Compound & Space group & Functional & High-frequency dielectric constant (HSE06) \\
\hline
monoclinic Nb2SeSI6 & C2/c & ML-HSE06, on the structure from r2SCAN+rVV10 & 6.15 \\